Output of a DFT surrogate for known or invented materials (not simulated directly):

When orthorhombic Mg(HF2)2 in Fddd, orthorhombic is calculated with ML-DFT-r2SCAN, the ε_s is 6.14.